Approximate values from a learned model for real and hypothetical materials (not calculations)

CuIn2Si2N5 (space group P-1, no. 2) by ML-HSE06 → optical dielectric constant 5.26
(AsH3)(As4S4) (space group P1) by ML-HSE06 → optical dielectric constant 4.61